amorphous Sb22Ge6Se72; an ML model of a learned potential; density: 4.81 g/cm³
PrMo4B in #191, V_{Mo} migration, path: the easiest; ML-r²SCAN on a learned potential's paths; migration barrier: 1.78 eV
TaSi2 contact on CdSe(000-1); ML-r2SCAN; interface energy: 1.53 J/m²
Ti2Fe2Ge2N in #12; ML-r2SCAN; bulk modulus: 142 GPa
Ga14Fe7Cu2Ge8 in #8, (11-1)-oriented surface; ML-r2SCAN; work function: 4.42 eV
CdGeN2 in #122, indium-for-cadmium substitution; ML-r²SCAN with HSE06 band edges (remark: further charges may be stable); transition level above valence band (+1/0): 2.00 eV
SiGe(110)/K2PtCl6(110) heterostructure; ML-r²SCAN+rVV10 with HSE06 band edges; valence offset (film less substrate): 2.12 eV
CdSb2 in #98; ML-r²SCAN+rVV10; mean lattice thermal conductivity with one isotope of each element at 300 K by the Boltzmann equation in r2SCAN: 1.82 W/(m K)